Estimates, from a fitted model

For each compound: ML-estimated elastic constant C12 [GPa]; ML-estimated linear thermal expansivity [ppm/K]; ML-estimated thermal conductivity [W/(cm K)]; ML-estimated formation enthalpy per atom [eV/atom]; ML-estimated Young's modulus [gigapascals]
Fe2ZnSe4: 39.0, 12.8, 0.036, -0.51, 51
Ta0.9W0.1: 160, 6.8, 0.41, -0.03, 210
Mg0.95Ba0.05O: 94, 11.3, 0.12, -3.1, 260
Al0.8Co1.264Ba5.056O0.88: 15.9, 20.8, 0.0055, -0.65, 26
Ag2In4Se7: 31.4, 7.0, 0.011, -0.53, 38
CeGe2Pt2: 77, 12.8, 0.13, -0.9, 100
Fe7Si: 82, 11.6, 0.22, -0.12, 210
Cu3Co3RbKF14: 40.7, 16.9, 0.018, -2.3, 65
TiGa2 [P6/mmm]: 73, 14.3, 0.27, -0.45, 180
hexagonal Pb3NiTl5 [#193]: 34.8, 25.0, 0.09, 0.00, 32
Pt0.84Rh0.16: 237, 9.1, 0.49, 0.02, 190
K2Rb3Tl2I3Cl8: 7.8, 38.2, 0.0037, -1.5, 14
tellurium disulfide: 8.7, 26.7, 0.018, 0.00, 30
Ta2CdZn3O9: 128, 7.9, 0.025, -2.4, 150
CsCl0.4Br0.6: 9.7, 47.7, 0.0070, -2.2, 22
ScAl8Fe3.92Mn0.08: 40.6, 12.1, 0.17, -0.39, 200
F2: 3.57, 44.1, 0.023, -0.22, 9
Te0.98S0.02: 8.5, 27.8, 0.016, -0.02, 41
HoB2Ru2C: 176, 7.2, 0.20, -0.50, 210
Co3Al: 152, 12.0, 0.46, -0.25, 170
BaBe3S4: 43.6, 11.1, 0.038, -1.5, 110
Ru3PtBe2O10: 173, 5.9, 0.10, -1.5, 230
W4Pt: 221, 5.9, 0.17, -0.03, 350
Nb7GdO19: 143, 5.7, 0.018, -3.0, 160
PbMg0.37Nb0.63O3: 76, 7.7, 0.014, -2.3, 140
Ag6Cu2S7: 53, 15.3, 0.025, -0.16, 37
HoLi2I5: 9.9, 36.8, 0.0050, -1.5, 22
La5P3: 41.3, 11.1, 0.074, -1.3, 90
NiMg: 70, 16.7, 1.2, -0.15, 100
Mn2B2Te2Se3: 31.8, 10.4, 0.027, -0.40, 47
YCs4F7: 16.0, 27.2, 0.008, -3.5, 31
La1.8Ba0.2CuO4: 85, 12.5, 0.028, -2.9, 180